crystal, symmetry, system, theory, remark, result
rubidium cerium indium bromide (Rb2CeInBr6), P21/c, temperature: 300 K, ML-r2SCAN+U+rVV10, -, lattice contribution to thermal conductivity in the isotopically pure limit 0.322 W m⁻¹ K⁻¹
scandium nickel silicide (ScNi14Si), P4/mmm, (101) surface plane, ML-RPBE, -, RPBE ΔE_ads(*N) -0.55 eV
largely disordered PtSc/HfO2 stack, -, -, ML-r²SCAN, a learned potential made the glass; this method failed a lab check, effective workfunction Φ_eff 3.58 eV
amorphous Ga60Zr40 oxynitride with 30% N, -, -, ML-r2SCAN+rVV10, a learned potential made the glass, mass density (ρ) 5.37 g/cm3
SnOS, P213, vacancy on the S sublattice (V_{S}), ML-DD-RSH-CAM, further charges may be stable, (+1/0) CTL above the VBM 1.83 eV
zirconium nitride (Zr5N6), R-3m, -, ML-r²SCAN, -, E_f -1.74 eV per atom
KAl2SbO6, Cm, "Fe-on-Al substitution (Fe_{Al}), under the most favorable growth conditions for the defect", ML-r2SCAN with HSE06 band edges, further charges may be stable, midgap formation energy 0.34 eV
intermetallic Mg3In6Fe2Sn4, P-4m2, -, ML-r²SCAN, -, bulk modulus 54 GPa